Learned estimates of DFT results

## Sr2La8GeSi5O26 in P-1
ML-r2SCAN+rVV10 results
shear modulus: 54 GPa

## Cs2Mn2SiGaAs4 in C222
ML-r2SCAN meta-GGA results
shear modulus: 19 GPa

## RaInO3 in Pm-3m
ML-r2SCAN meta-GGA results
shear modulus: 48 GPa

## Ir3Cu4 in C2/m
ML-r2SCAN meta-GGA results
shear modulus: 90 GPa

## Sc2Mn4Pd2W in R3m
ML-GGA-PBEsol results
shear modulus: 61 GPa

## ThCo2SiGe in I4/mmm
ML-r2SCAN meta-GGA results
shear modulus: 82 GPa

## BeCo3B2 in P6/mmm
ML-GGA-PBEsol results
shear modulus: 141 GPa

## BaAgAu4In2 in I4/mmm
ML-r2SCAN meta-GGA results
shear modulus: 16 GPa

## Pt3S8 in R-3
ML-r2SCAN+rVV10 results
shear modulus: 41 GPa

## Sn5Si in R-3m
ML-r2SCAN meta-GGA results
shear modulus: 32 GPa

## Ti5Ni4P4 in I4/m
ML-r2SCAN meta-GGA results
shear modulus: 108 GPa

## BaAuGeTe3 in P21/m
ML-r2SCAN meta-GGA results
shear modulus: 14 GPa

## W3C2 in Pnma
ML-r2SCAN meta-GGA results
shear modulus: 198 GPa

## FrNiNbO2F4 in C2
ML-r2SCAN+U results
shear modulus: 27 GPa

## AgBa2O(PO4) in I4/mcm
ML-r2SCAN meta-GGA results
shear modulus: 32 GPa

## GeSi4H2I in C2/m
ML-r2SCAN+rVV10 results
shear modulus: 17 GPa

## BaSrLaNbN4 in Pmn21
ML-r2SCAN meta-GGA results
shear modulus: 22 GPa

## CaSc2Ti3 in P4/mmm
ML-r2SCAN meta-GGA results
shear modulus: 31 GPa

## Zn4Ga2Co2Cu2Pd5 in Cmcm
ML-r2SCAN meta-GGA results
shear modulus: 52 GPa

## Sc3Si3Ge3N11 in P21/c
ML-r2SCAN+rVV10 results
shear modulus: 96 GPa

## LiLuHf2Si4Ni5 in P4/mmm
ML-r2SCAN meta-GGA results
shear modulus: 89 GPa

## Ni2Tc3O8 in R-3m
ML-r2SCAN meta-GGA results
shear modulus: 61 GPa

## BaPd6In6 in Immm
ML-r2SCAN+rVV10 results
shear modulus: 36 GPa

## CaAu2Ga2 in I4/mmm
ML-r2SCAN meta-GGA results
shear modulus: 19 GPa

## Ca2SiAg4GeSe8 in I-42m
ML-r2SCAN meta-GGA results
shear modulus: 10 GPa

## Ti8N5 in R-3m
ML-r2SCAN meta-GGA results
shear modulus: 102 GPa

## ZnMgO3 in P-1
ML-r2SCAN+U results
shear modulus: 54 GPa

## TaPtSe2S2 in P-3m1
ML-r2SCAN+D4 results
shear modulus: 23 GPa

## NaRaSnNbO6 in P21
ML-r2SCAN+rVV10 results
shear modulus: 81 GPa

## Sr2NbSi3W2O16 in P1
ML-r2SCAN+U results
shear modulus: 50 GPa

## Hf3GeSi5 in F222
ML-r2SCAN meta-GGA results
shear modulus: 108 GPa

## TaCu4Pt in I-4m2
ML-r2SCAN meta-GGA results
shear modulus: 77 GPa